Compound  Symmetry  Method  Predicted energy gap including spin-orbit interaction [eV]
YbCu3 intermetallic  R-3m  ML-r2SCAN  0.00
CsNaTaVN4  I-4  ML-HSE06  2.49
lanthanum indium arsenide LaIn6As  P-3m1  ML-r2SCAN  0.00
Ca2MgAl2Si3O12  P-1  ML-HSE06  7.03
calcium gold germanide Ca2Au3Ge2  C2/m  ML-r2SCAN  0.00
Mg6IrPt5 intermetallic  Cmmm  ML-r2SCAN  0.00
C4H3CsN2O2S  P2/c  ML-HSE06  4.10
Mg3Bi2 intermetallic  R-3c  ML-r2SCAN  0.00